ML estimates for known or invented materials (not simulated directly):

ML-r2SCAN gives BaIn2Al10 (Fmmm) a reflectance at 633 nm of 83.1 %.